Estimated by a model fitted to DFT

Compound & Method & Remark & Result \\
\hline
film of BaMoO$_{3}$(100) (Pm-3m) on CuAu(101) (P4/mmm) & ML-r²SCAN+rVV10 & - & interface separation energy 1.63 J/m^2 \\
Sr(111) on CaSnO3(001) (orthorhombic perovskite structure) & ML-r²SCAN+rVV10 & this method failed a lab check: a work of adhesion's change between two substrates & work of interfacial separation per unit area 2.35 J/m^2 \\
film of Ir(100) (Fm-3m) on CuSe$_{2}$(101) (Pnnm) & ML-r²SCAN+rVV10 & - & interface separation energy 3.14 J/m^2 \\
film of LaCu$_{2}$(10-10) (P6/mmm) on Ti$_{5}$Si$_{3}$(0001) (P6$_{3}$/mcm) & ML-r²SCAN+rVV10 & - & interface separation energy 3.32 J/m^2 \\
film of NbIr$_{3}$(110) (Pm-3m) on ScAl$_{3}$(100) (Pm-3m) & ML-r²SCAN+rVV10 & - & interface separation energy 5.58 J/m^2 \\
film of TmAu(110) (Pm-3m) on InTaO$_{4}$(010) (P2/c) & ML-r²SCAN+rVV10 & this method failed a lab check: work of separation & interface separation energy 2.41 J/m^2 \\
film of BN(110) (F-43m) on FeSi(110) (P2$_{1}$3) & ML-r²SCAN+rVV10 & - & interface separation energy 1.73 J/m^2 \\
K₂PtCl₄(001) [P4/mmm] on top of Lu₂Ti₂O₇(100) [Fd3̄m] & ML-r²SCAN+rVV10 & - & interface separation energy 0.79 J/m^2 \\